Within ML-r2SCAN+U and HSE06, Sr2Tl2OSe2F2 (space group P-1) is found to have a refractive index of 2.39.

SnPd₃O₈ (space group C2/m) was studied in ML-HSE06 hybrid DFT, where its refractive index equals 2.57.

Within ML-r2SCAN meta-GGA, CaBiAl3O7 (space group Cmm2) is found to have a refractive index of 1.86.

Ba₃P₂ (space group Pbca) was studied in ML-HSE06 hybrid DFT, where its refractive index equals 2.69.

TaSnInF₆ (space group P1) was studied in ML-HSE06 hybrid DFT, where its refractive index equals 1.81.

Within ML-HSE06 hybrid DFT, PbMg₂Se₄ (space group Pnma) is found to have a refractive index of 2.64.

Within ML-HSE06 hybrid DFT, clinopyroxene MgCaGe₂O₆ is found to have a refractive index of 1.76.

AgZr2(PO4)3 (space group R-3c) was studied in ML-r2SCAN meta-GGA, where its refractive index equals 1.75.